Machine-learning estimates for real and hypothetical materials (not calculations)

With ML-HSE06 + SOC, we obtain for the junction between In0.5625Al0.4375As0.3125Sb0.6875 and AlxGa1−xAs (x = 0.5625) grown on Ge(110) (remark: this method failed a lab check) a valence band discontinuity ΔE_v (positive if higher in In0.5625Al0.4375As0.3125Sb0.6875) of 1.26 eV.